ML estimates for real and hypothetical materials

ML-DFT-r2SCAN gives ScGaTm3 [Cmcm] a plasma frequency of 2.3 eV. ML-DFT-r2SCAN predicts that tetragonal Ti2O [I4/mcm] has a plasma frequency of 3.0 eV. ML-DFT-r2SCAN predicts that MgZr10In12Sn [C2/m] has a plasma frequency of 3.0 eV. ML-DFT-r2SCAN predicts that tetragonal Pb8Bi [I4/mmm] has a plasma frequency of 6.7 eV.